Estimates from a network trained on simulations for possibly hypothetical materials (not first-principles results):

We ran ML-r2SCAN on CaLa5Au3 [P63/mcm] and found that its optical reflectivity R at 450 nm is 56.0 %.